Output of a DFT surrogate (not simulated directly).

- BiAs3O6 (space group P213, #198): ML-HSE06 E_form -1.16 eV/atom
- Be3Zn21B7N23 (space group P63/mmc, #194): ML-r2SCAN hole effective mass m_h* 1.87 m_e
- Ti15Zn6B12Mo3N4 (space group Pmmm, #47): ML-r2SCAN G 157 GPa
- Sc7Te8As5 (space group Imm2, #44): ML-r2SCAN E_form -1.13 eV/atom
- Y2Ga2Cu3Sb4As4 (space group Cm): ML-r2SCAN bulk elastic modulus 72 GPa
- NaCa3B4CN5 (space group P-1), (010) surface: ML-r2SCAN VBM depth below vacuum 2.80 eV
- NbCu15Sn6Ir (space group Ibam, #72): ML-r2SCAN E_form 0.02 eV/atom
- Co7Al3 (space group C2/m, #12): ML-r2SCAN plasma frequency ω_p 5.45 eV